These calculated values have been blurred a little, so none is exact

zinc-blende GaAs, Be in place of one Ga atom next to Si at an As site by approximate HSE06 => -1/-2 level relative to the VBM 0.27 eV
3C-SiC, O atom occupying a C site next to P replacing a Si atom by approximate HSE06 => position of the +2/+1 level above the VBM 1.52 eV
silicon, nearest-neighbour configuration of the Si vacancy and a single P atom replacing Si by approximate HSE06 => thermodynamic charge transition level (0/-1) from the valence band 0.55 eV
bulk hexagonal BN, O substituting for N paired with O at a N site by approximate HSE06 => 0/-1 charge-state transition energy above the VBM 5.23 eV